Estimates from a network trained on simulations for possibly hypothetical materials (not simulated directly):

When Ge6H8RhN3 (No. 7) is calculated with ML-hybrid DFT (HSE06), the estimated band gap is 1.93 eV. When the amorphous Ge0.6Zr0.4O2/3C-SiC interface is calculated with ML-r2SCAN with hybrid band edges (remark: a learned potential made the glass; this method failed a lab check), the electron barrier is 1.47 eV. We ran ML-r2SCAN+rVV10 with HSE06 band edges on a film of TaP(001) on In4Sn3O12(001), coincidence cell 2 (remark: this method failed a lab check) and found that its electron barrier is -0.67 eV. When the a-SiO2/a-HfO2 heterostructure with a ternary oxide interlayer of 50 cation% Lu and 50 cation% Yb at a cation sheet density of 3.6×10¹⁴ cm⁻² is calculated with ML-DFT (r2SCAN) (remark: a learned potential made the glass; this method failed a lab check; the HfO2 is largely crystalline), the threshold shift is -0.262 V. When 4H-SiC(000-1) with a Ti3Ga overlayer is calculated with ML-r2SCAN with HSE06 band edges (remark: this method failed a lab check), the electron barrier is 0.67 eV. When Ag6Ni2MgY2Ge3 (No. 149) is calculated with ML-DFT (r2SCAN), the formation energy is -0.29 eV/atom. We ran ML-r2SCAN+rVV10 on Ge3C2 (R3m) and found that its estimated band gap is 0.08 eV. When amorphous Co83W12C5 is calculated with ML-DFT (r2SCAN) (remark: a learned potential made the glass), the density is 10.58 g/cm³.